This document contains no calculations or measurements, only machine-learned estimates of what each named method would give. Some random noise has been added.

For the Ge_Si–Sb_Si center in diamond cubic silicon (Fd-3m, No. 227), the binding energy Eb for neutral defects (> 0 is attractive) at the ML-predicted hybrid DFT (HSE06) level of theory is 0.1 eV.
The predicted bulk-to-interface segregation energy for the C interstitial at the interface that Si(001) forms with Ti<sub>2</sub>Cu<sub>3</sub> (remark: an idealized interface), using ML-predicted DFT (r2SCAN), is -3.6 eV.
Density functional theory with ML-predicted DFT (r2SCAN) puts the segregation energy per dopant atom for S at a site normally held by Si at the plane of contact between Sr and Si(001) (remark: an idealized interface) at -2.9 eV.
In this work, the E_bind for neutral pair from neutral constituents (positive if bound) for W on N's site next to interstitial Ta in Si2N2O (Cmc21) at the ML-predicted hybrid DFT (HSE06) level is 4.62 eV.
For a system consisting of interstitial F at the buried interface of ScPd<sub>2</sub>Ga-covered Si(001) (remark: an idealized interface), the ML-predicted DFT (r2SCAN) dopant segregation energy is -1.2 eV.
For Na at an interstitial site where Pt meets Si(110) (remark: an idealized interface), the segregation energy per atom (most stable interface position minus a position inside the semiconductor) at the ML-predicted DFT (r2SCAN) level of theory is -2.5 eV.
With exchange and correlation described by ML-predicted DFT (r2SCAN), the bulk-to-interface transfer energy (dopant energy at the best interface site minus that in the semiconductor) for interstitial W at the interface of Si(001) with an overlayer of a-Al<sub>0.6</sub>Ti<sub>0.4</sub>O<sub>1.7</sub> (remark: an idealized interface; a learned potential made the glass) is about 0.4 eV.
System: Ru(0001) in contact with Si-terminated La<sub>2</sub>SiO<sub>5</sub>(010) across an interface containing C impurities at 4.8e14 cm⁻² (remark: this method failed a lab check: a work of adhesion's change between two substrates); functional: ML-predicted r2SCAN+rVV10; work of separation after relaxation: 1.0 J/m2.
The relaxed film-substrate work of separation that ML-predicted DFT (r2SCAN) assigns to a film of Pd(001) on Pd-terminated PdCoO<sub>2</sub>(0001) with B at a coverage of 1 ML at the interface (remark: not checked against measurements) is 4.16 J/m2.
ML-predicted hybrid DFT (HSE06) puts the binding energy (positive if they attract) (between neutral defects) for interstitial Cl neighboring a Sn-site vacancy in rutile O<sub>2</sub>Sn at 6.4 eV.
Note on the CoAl(110)/rutile-structured TiO<sub>2</sub>(101) interface after the addition of an amount of Si equivalent to 0.61 ML (remark: this method failed a lab check: a work of adhesion's change between two substrates): work of separation (relaxed, with the impurity staying on whichever surface gives the lower energy) with ML-predicted r2SCAN+rVV10 is about 1.49 J/m2.
Our ML-predicted hybrid DFT (HSE06) estimate of the binding energy of the added interstitial for a single SbV defect in Si after capturing interstitial Cu (remark: all defects neutral) is 3.5 eV.
For reference, the ML-predicted hybrid DFT (HSE06) interstitial detachment energy (cost of moving the added interstitial far from the cluster, all species neutral) for W at an interstitial site trapped by a vacancy with four S on neighbouring lattice sites in silicon-I is about 0.6 eV.
Q: What is the ML-predicted hybrid DFT (HSE06) complex binding energy for neutral defects (positive if bound) for a complex of an interstitial Mo atom and an interstitial vanadium atom in m-hafnium(IV) oxide? A: 0.95 eV.
Within the ML-predicted DFT (r2SCAN) approximation, the interface segregation energy (referenced to the dopant inside the semiconductor, negative if the best interface site attracts it) for an interstitial Nb atom sitting between the AuCu<sub>3</sub> film and the Si(001) surface (remark: an idealized interface) takes the value -1.3 eV.
